Q: What does ML-r2SCAN+rVV10 with HSE06 band edges give for Pm-3m ScAl3(110) on Cmc21 K2Se3(110), fit 3 (remark: this method failed a lab check)?
A: The electron Schottky barrier is 0.67 eV.

Q: What does ML-r2SCAN+rVV10 with HSE06 band edges give for Pm-3m TbMg(111) on F-43m BeSe(111)A, fit 3 (remark: this method failed a lab check; 4f levels left out)?
A: The electron Schottky barrier is 0.85 eV.

Task: estimate the ML-r2SCAN+rVV10 with HSE06 band edges result for Tl(0001) [P6_3/mmc]/BeO(0001)A [P6_3mc] (remark: this method failed a lab check).
Answer: electron Schottky barrier 4.79 eV

Q: What does ML-r2SCAN+rVV10 with HSE06 band edges give for Im-3m V(100) on I41/a SrZnF4(001) (remark: this method failed a lab check)?
A: The electron Schottky barrier is 1.25 eV.

Q: What does ML-r2SCAN+rVV10 with HSE06 band edges give for Fm-3m Al(111) on Fddd Ag2SeO4(001) (remark: this method failed a lab check)?
A: The electron Schottky barrier is 0.17 eV.

Q: What does ML-r2SCAN+rVV10 with HSE06 band edges give for ScPt(110) [Pm-3m]/GaGeTe(0001) [R-3m] (remark: this method failed a lab check)?
A: The electron Schottky barrier is 0.19 eV.

Q: What does ML-r2SCAN+rVV10 with HSE06 band edges give for Ag(110) [Fm-3m]/Ca2Sn(100) [Pnma] (remark: this method failed a lab check)?
A: The electron Schottky barrier is 0.32 eV.

Q: What does ML-r2SCAN+rVV10 with HSE06 band edges give for YSi2(001) [I4_1/amd]/Bi2Te3(0001) [R-3m] (remark: this method failed a lab check)?
A: The electron Schottky barrier is -0.69 eV.

Q: What does ML-r2SCAN+rVV10 with HSE06 band edges give for NdSb(100) [Fm-3m]/Gd2O3(110) [Ia-3] (remark: this method failed a lab check; 4f levels left out)?
A: The electron Schottky barrier is 1.71 eV.

Task: estimate the ML-r2SCAN+rVV10 with HSE06 band edges result for ScGe2(021) [Cmcm]/BiScO3(010) [Cc] (remark: this method failed a lab check).
Answer: electron Schottky barrier 0.63 eV

Task: estimate the ML-r2SCAN+rVV10 with HSE06 band edges result for Cr(100) [Im-3m]/BeS(100) [F-43m] (remark: this method failed a lab check).
Answer: electron Schottky barrier 1.57 eV

Q: What does ML-r2SCAN+rVV10 with HSE06 band edges give for NiSb2(110) [Pnnm]/As2O5(101) [P2_12_12_1] (remark: this method failed a lab check)?
A: The electron Schottky barrier is 0.49 eV.

Q: What does ML-r2SCAN+rVV10 with HSE06 band edges give for ScRh3(100) [Pm-3m]/Rb2HgO2(001) [I4/mmm] (remark: this method failed a lab check)?
A: The electron Schottky barrier is 1.18 eV.

Q: What does ML-r2SCAN+rVV10 with HSE06 band edges give for Fd-3m ScNi2(111) on Pm-3m BaSnO3(110) (remark: this method failed a lab check)?
A: The electron Schottky barrier is -0.73 eV.

Task: estimate the ML-r2SCAN+rVV10 with HSE06 band edges result for P6/mmm LaCu2(10-11) on P-3m1 Cs2PtC2(10-10) (remark: this method failed a lab check).
Answer: electron Schottky barrier 0.43 eV

Q: What does ML-r2SCAN+rVV10 with HSE06 band edges give for TaB(001) [Cmcm]/CdS(0001)A [P6_3mc] (remark: this method failed a lab check)?
A: The electron Schottky barrier is 0.11 eV.